Estimates for ideal, clean interfaces

ML-estimated r2SCAN+rVV10 run on ScPt(111) (Pm-3m) on an AlP(110) (F-43m) substrate (remark: this method failed a lab check: work of separation) finished: work of separation = 2 J/m²
ML-estimated r2SCAN+rVV10 run on C2/m TaSb2(20-1) on Pnma Ca2Ge(001) (remark: this method failed a lab check: work of separation) finished: work of separation = 1.33 J/m²
ML-estimated r2SCAN+rVV10 run on Ce(001) in contact with cubic perovskite-type SrMoO3(110) (remark: this method has passed no lab check, and failed one on pairs that react) finished: work of separation = 2.89 J/m²
ML-estimated r2SCAN+rVV10 run on MgGeP2(001) (I-42d) on a PtAs2(100) (Pa-3) substrate finished: work of separation = 1.67 J/m²
ML-estimated r2SCAN+rVV10 run on P6/mmm YB2(10-11) on P213 CoSi(100) finished: work of separation = 2.84 J/m²
ML-estimated r2SCAN+rVV10 run on Pm-3m NiAl(110) on Pm-3n Nb3Ge(100) finished: work of separation = 3.31 J/m²
ML-estimated r2SCAN+rVV10 run on HfMo2(100) (Fd-3m) on a ZrSi2(010) (Cmcm) substrate finished: work of separation = 5.17 J/m²
ML-estimated r2SCAN+rVV10 run on Cr3Si(110) (Pm-3n) on a Gd2Sn2O7(110) (Fd-3m) substrate (remark: this method failed a lab check: work of separation) finished: work of separation = 2.5 J/m²
ML-estimated r2SCAN+rVV10 run on P21/m Nb2Se3(10-1) on Pbam Ru5Si3(110) finished: work of separation = 1.65 J/m²
ML-estimated r2SCAN+rVV10 run on WTe2(001) (Pmn2_1) on a MgV2O6(001) (C2/m) substrate (remark: this method failed a lab check: work of separation) finished: work of separation = 0.26 J/m²
ML-estimated r2SCAN+rVV10 run on HfSe2(0001) (P-3m1) on an InGaN2(010) (Pmc2_1) [wurtzite (10-10)] substrate finished: work of separation = 0.53 J/m²
ML-estimated r2SCAN+rVV10 run on Pnma Pt3Ge2(100) on Fm-3m PtIn2(111) finished: work of separation = 2.28 J/m²
ML-estimated r2SCAN+rVV10 run on Ta5Si3(110) (I4/mcm) on a Pd2Si(11-21) (P-62m) substrate finished: work of separation = 3.91 J/m²
ML-estimated r2SCAN+rVV10 run on WN(10-12) (P-6m2) on a ZnO(11-20) (P6_3mc) substrate (remark: this method failed a lab check: work of separation) finished: work of separation = 2.75 J/m²
ML-estimated r2SCAN+rVV10 run on I4/mcm Hf2Ge(101) on Pm-3m AuZn(100) finished: work of separation = 3.07 J/m²
ML-estimated r2SCAN+rVV10 run on Fm-3m Pd(111) on Fd-3m Si(111) (remark: this method failed a lab check: work of separation) finished: work of separation = 4.03 J/m²
ML-estimated r2SCAN+rVV10 run on WSi2(101) (I4/mmm) on a NaI(110) (Fm-3m) substrate (remark: this method failed a lab check: work of separation) finished: work of separation = 0.4 J/m²
ML-estimated r2SCAN+rVV10 run on LiTl(110) (Pm-3m) on a SrZnO2(001) (Pnma) substrate (remark: this method failed a lab check: work of separation) finished: work of separation = 1.34 J/m²
ML-estimated r2SCAN+rVV10 run on P4/nmm PaAs2(001) on P63/mmc MnTe(10-10) (remark: this method failed a lab check: work of separation) finished: work of separation = 0.66 J/m²
ML-estimated r2SCAN+rVV10 run on Pt(110) (Fm-3m) on a Ta2Si(112) (I4/mcm) substrate finished: work of separation = 5.64 J/m²
ML-estimated r2SCAN+rVV10 run on TbNiSb(100) (F-43m) on a RbSmSe2(10-14) (R-3m) substrate finished: work of separation = 1.23 J/m²
ML-estimated r2SCAN+rVV10 run on P-6m2 WC(10-10) on Pm-3m BaMoO3(111) finished: work of separation = 3.77 J/m²
ML-estimated r2SCAN+rVV10 run on CoSn(10-10) (P6/mmm) on a V2B3(010) (Cmcm) substrate finished: work of separation = 3.78 J/m²
ML-estimated r2SCAN+rVV10 run on Fd-3m Ti2C(100) on Pa-3 RuSe2(100) (remark: this method failed a lab check: work of separation) finished: work of separation = 2.54 J/m²
ML-estimated r2SCAN+rVV10 run on In2S3(001) (I4_1/amd) on a PrN(100) (Fm-3m) substrate finished: work of separation = 0.96 J/m²
ML-estimated r2SCAN+rVV10 run on InGaAs2(100) (P-4m2) [zincblende (110)] on a PtAs2(100) (Pa-3) substrate finished: work of separation = 1.34 J/m²
ML-estimated r2SCAN+rVV10 run on HoMg(100) (Pm-3m) on an YH2(111) (Fm-3m) substrate finished: work of separation = 1.52 J/m²
ML-estimated r2SCAN+rVV10 run on ZrTe3(10-1) (P2_1/m) on a ScPd3(110) (Pm-3m) substrate finished: work of separation = 2.14 J/m²
ML-estimated r2SCAN+rVV10 run on Au(110) (Fm-3m) on an AlF3(01-12) (R-3c) substrate (remark: this method failed a lab check: work of separation) finished: work of separation = 0.35 J/m²
ML-estimated r2SCAN+rVV10 run on Na(110) (Im-3m) on a CdZnTe2(100) (P-4m2) [zincblende (110)] substrate (remark: this method failed a lab check: work of separation) finished: work of separation = 0.71 J/m²
ML-estimated r2SCAN+rVV10 run on Be(10-10) (P6_3/mmc) on a TiSi2(001) (Cmcm) substrate finished: work of separation = 2.62 J/m²
ML-estimated r2SCAN+rVV10 run on FeRh(100) (Pm-3m) on a NiAl(110) (Pm-3m) substrate finished: work of separation = 3.72 J/m²